Crystal & Space group & Case & Method & Remark & Result \\
\hline
amorphous Ga₅₂Tl₄₀Te₈ (at.%) & - & - & an ML model of a learned potential & - & density 5.2 g/cm³ \\
RbMg₂Sc₄Te₄S₃ & P2/m, No. 10 & - & ML-DFT-r2SCAN & - & shear modulus 26 GPa \\
amorphous Al₁₇Ge₃₈Se₄₅ (at.%) & - & - & an ML model of a learned potential & - & density 4.3 g/cm³ \\
β-Ga₂O₃/β-(Al₀.₆₂₅Ga₀.₃₇₅)₂O₃ heterojunction, coherently strained to (001)-oriented β-Al₀.₇₅In₀.₂₅GaO₃ & - & - & an ML model of a dielectric-dependent hybrid + SOC & this method failed a lab check & hole barrier from the first layer into the second 0.2 eV \\
Na₉Mn₇O₈ (sodium manganese oxide) & P42₁2, No. 90 & - & ML-r²SCAN+U & - & shear modulus 32 GPa \\
amorphous Si₀.₅₅Te₀.₃₄Ta₀.₁₁O₁.₈₂N₀.₁₆ & - & - & ML-DFT-r2SCAN & a learned potential made the glass & estimated gap with tail states 2.7 eV \\
Li₂Ta₉Se₃O₂₈ & P1, No. 1 & - & ML-DFT-HSE06 & - & electronic permittivity 4.5 \\
Na3PaO4 & Fmmm & - & ML-r²SCAN+U and HSE06 & - & electronic permittivity 3.1 \\
intermetallic BaZn₂Cd₅ & Immm, No. 71 & - & ML-DFT-r2SCAN & - & estimated band gap 0.0 eV \\
amorphous In₁₃As₂₈Te₂₅Se₃₄ (at.%) & - & - & ML-r²SCAN with HSE06's shift & a learned potential made the glass; this method failed a lab check & estimated Tauc gap 1.0 eV \\
CaAg (001) covered by NbGa₃ (112) & - & - & ML-r²SCAN+rVV10 & this method failed a lab check & work of separation 2.0 J/m² \\
MnZnGe₂ (manganese zinc germanide) & Pbam, No. 55 & - & ML-DFT-r2SCAN & - & shear modulus 52 GPa \\
largely disordered Y₃Ni electrode on a-ZrO₂, with 4.5 interfacial O atoms per nm² & - & - & ML-DFT-r2SCAN & a learned potential made the glass; this method failed a lab check & effective work function 3.5 eV \\
amorphous B₂O₃–P₂O₅–GeO₂ (36.5 mol% B₂O₃, 22.2 mol% P₂O₅, 41.3 mol% GeO₂) & - & - & ML-DFT-r2SCAN & a learned potential made the glass & static dielectric constant 4.8 \\
Y₅ScGe₄ (yttrium scandium germanide) & P4/mmm, No. 123 & - & ML-DFT-r2SCAN & - & shear modulus 42 GPa \\
SbI₃ (101̄1) with a LaBO₃ (100) overlayer & - & - & ML-r²SCAN+rVV10 with HSE06 band edges & - & valence offset (film less substrate) -1.5 eV \\
NbAl3 on Si(111) & - & - & ML-DFT-r2SCAN & - & interface energy 1.3 J/m² \\
Rb2S & Fm-3m & N on S's site & ML-DFT-HSE06 & further charges may be stable & transition level above valence band (0/-1) 2.9 eV \\
ScMnFe4 & F-43m & (210) surface & ML-DFT-r2SCAN & - & work function 3.8 eV \\
KAgSe₂ (potassium silver selenide) & P2₁/c, No. 14 & v_Ag× center, at the Ag-rich extreme & ML-DFT-r2SCAN & - & formation energy 0.7 eV \\
Ca2VN3 & C2/c & neutral V vacancy, V-rich & ML-DFT-r2SCAN & - & formation energy 7.9 eV \\
Zr₂PTe₂(0001) slab & R3̄m, No. 166 & - & ML-r²SCAN+D4 & - & surface energy 0.1 J/m² \\
Pm-3m RbHgF3(110) on F-43m LiZnN(110) & - & - & ML-r²SCAN+rVV10 with HSE06 band edges & - & valence offset (film less substrate) -1.6 eV \\
SrCa₂F₆ (strontium calcium fluoride) & P6̄, No. 174 & (112̄1) slab & ML-r²SCAN+rVV10 & - & ionization potential 8.1 eV \\
amorphous Si88Al9Sc3 oxynitride with 20% N & - & - & an ML model of a learned potential & - & density 2.5 g/cm³ \\
SrSnS₃ (strontium tin sulfide) & Pnma, No. 62 & - & ML-DFT-r2SCAN & - & static dielectric constant 17 \\
ZnBe₃O₄ (zinc beryllium oxide) & Pmn2₁, No. 31 & migration of the Zn vacancy, ion charge: 3, path: the easiest & ML-r²SCAN on a learned potential's paths & - & migration barrier 0.9 eV \\
YBe₃AuF₁₂ (yttrium beryllium gold fluoride) & P1̄, No. 2 & - & ML-DFT-r2SCAN & - & bulk modulus 26 GPa \\
BiInTeSe₂ & P2₁/m, No. 11 & Zn_In center & ML-r²SCAN+rVV10 with HSE06 band edges & further charges may be stable & transition level above valence band (0/-1) 0.1 eV \\
amorphous In95Bi5 oxide & - & - & ML-r²SCAN+rVV10 & a learned potential made the glass & formation energy -1.8 eV/atom \\
Ba2InSbSe5 & Cmc21 & (010) surface, from the bulk band edges & ML-r²SCAN+rVV10 & - & ionization potential 5.6 eV \\
Mg9V3MoRh3 & Imm2 & - & ML-DFT-r2SCAN & - & plasma frequency 2.1 eV \\